Machine-learning estimates, not calculations

Crystal	Functional	Remark	Work of separation [J/m²]
film of BaS₃(100) on RbTbSe₂(11-20)	estimated r²SCAN+rVV10	-	0.6
Fm-3m BaSe(100) on C2/c BiVO4(010)	estimated r²SCAN+rVV10	-	0.6
film of YbHg(110) on LaCuO₃(01-12)	estimated r²SCAN+rVV10	-	5.2
film of HoHg(100) on AcH₂(111)	estimated r²SCAN+rVV10	-	1.8
film of Ta₂Se₃(10-1) on CaZn₂As₂(0001)	estimated r²SCAN+rVV10	this method failed a lab check: work of separation	0.5
film of CaAg(010) on PtGe₂(110)	estimated r²SCAN+rVV10	-	1.9
film of TaIr₃(100) on VFeSb(100)	estimated r²SCAN+rVV10	this method failed a lab check: work of separation	4.6
film of Bi₂Te₂Se(0001) on Tm₂O₂S(01-11)	estimated r²SCAN+rVV10	-	0.3